Estimated by a model fitted to DFT

thorium mononitride (100)/yttrium platinum antimonide (110) was studied in ML-estimated r²SCAN+rVV10 (remark: this method failed a lab check: work of separation), where its ideal work of separation (W$_{sep}$) equals 1.79 J/m².

Within ML-estimated r²SCAN+rVV10, P63/mmc Co(10-10) on Cmc21 Bi2GeO5(100) (remark: this method failed a lab check: work of separation) is found to have an ideal work of separation (W$_{sep}$) of 1.86 J/m².

Within ML-estimated r²SCAN+rVV10, a lead(001)/dimolybdenum boride (101) (CuAl2 type) stack (remark: this method has passed no lab check, and failed one on pairs that react) is found to have a separation work of 2.19 J/m².

YZn(100)/titanium(III) oxide (0001) was studied in ML-estimated r²SCAN+rVV10, where its ideal work of separation (W$_{sep}$) equals 2.41 J/m².

Within ML-estimated r²SCAN+rVV10, Fm-3m LaTe(100) on Fm-3m Rb2PtCl6(100) (remark: this method failed a lab check: work of separation) is found to have an ideal work of separation (W$_{sep}$) of 0.31 J/m².

R32 Ni3S2(10-11) on P6/mmm YCu5(11-21) was studied in ML-estimated r²SCAN+rVV10, where its ideal work of separation (W$_{sep}$) equals 2.27 J/m².

indium(110)/strontium hydride (011) was studied in ML-estimated r²SCAN+rVV10 (remark: this method failed a lab check: work of separation), where its ideal work of separation (W$_{sep}$) equals 0.7 J/m².

hexagonal niobium nitride (10$\bar{1}$0)/Y$_2$BiO$_2$(103) was studied in ML-estimated r²SCAN+rVV10, where its ideal work of separation (W$_{sep}$) equals 1.37 J/m².

titanium trialuminide (101)/iron palladium (001) was studied in ML-estimated r²SCAN+rVV10, where its ideal work of separation (W$_{sep}$) equals 4.36 J/m².

Within ML-estimated r²SCAN+rVV10, sodium(100)/palladium diantimonide (100) is found to have an ideal work of separation (W$_{sep}$) of 1.23 J/m².

Within ML-estimated r²SCAN+rVV10, P63/mmc Hf(0001) on P63/mmc Nb2GaC(0001) is found to have an ideal work of separation (W$_{sep}$) of 5.03 J/m².

Within ML-estimated r²SCAN+rVV10, Y$_3$Ge$_5$(001)/cadmium(10$\bar{1}$0) is found to have an ideal work of separation (W$_{sep}$) of 1.33 J/m².

tantalum triselenide (001)/zirconium monosulfide (001) was studied in ML-estimated r²SCAN+rVV10, where its ideal work of separation (W$_{sep}$) equals 0.58 J/m².

I41md TaP(001) on I222 Ag2BaSnSe4(001) was studied in ML-estimated r²SCAN+rVV10 (remark: this method failed a lab check: work of separation), where its ideal work of separation (W$_{sep}$) equals 2.71 J/m².

SrHg(111)/hafnium(10$\bar{1}$1) was studied in ML-estimated r²SCAN+rVV10, where its ideal work of separation (W$_{sep}$) equals 2.07 J/m².

nickel(100)/tetragonal yttrium disilicide (001) was studied in ML-estimated r²SCAN+rVV10, where its ideal work of separation (W$_{sep}$) equals 4.16 J/m².